Just to confirm, the room-temperature ML-estimated band-gap energy of Zn2GeSe4 is 2.23 electron-volts. Just to confirm, the room-temperature ML-estimated volume per atom of SnMg5B2O10 is 9.8 Å³/atom. Just to confirm, the room-temperature ML-estimated volume per atom of Li2Pd6C6SBr2O2 is 17.6 Å³/atom. Just to confirm, the room-temperature ML-estimated melting temperature of Cs2Se (caesium selenide) is 1039 K. Just to confirm, the room-temperature ML-estimated Debye temperature θ_D of cubic Mn0.98Pt3.02 (#221) is 281 K. Just to confirm, the room-temperature ML-estimated melting temperature of Fe3In6Li2As2Se16 is 719 K. Just to confirm, the room-temperature ML-estimated elastic stiffness constant C12 of PCu is 48.9 gigapascals. Just to confirm, the room-temperature ML-estimated band-gap energy of La3CoGa0.96In0.04S7 is 2.15 electron-volts. Just to confirm, the room-temperature ML-estimated modulus of rigidity of Fe2.925Ca0.081Mg0.069Al1.9Si3O11.75S0.25 is 94 GPa. Just to confirm, the room-temperature ML-estimated Debye temperature θ_D of IrSm3 is 162 K. Just to confirm, the room-temperature ML-estimated surface electron affinity of Zn1.7Sn0.3N2 is 4.49 eV. Just to confirm, the room-temperature ML-estimated c lattice parameter of tetragonal IInO (#88) is 10.3 Å. Just to confirm, the room-temperature ML-estimated modulus of rigidity of BeGa2O4 is 67 GPa. Just to confirm, the room-temperature ML-estimated melting temperature of Sb4Se7Ge is 953 K. Just to confirm, the room-temperature ML-estimated lattice constant a of GeH6Hg (R-3) is 5.241 ångströms. Just to confirm, the room-temperature ML-estimated thermal conductivity of SnBiSrS3F is 0.74 W m⁻¹ K⁻¹.